Machine-learning estimates for real and hypothetical materials (not calculations):

compound, space group, case, theory, result
Zr, P63/mmc, dilute Au solute, ML-r2SCAN meta-GGA, solution energy relative to the elemental solute -0.70 eV
CaBeGe, "P4/nmm, #129", -, ML-r2SCAN meta-GGA, heat of formation -0.49 eV/atom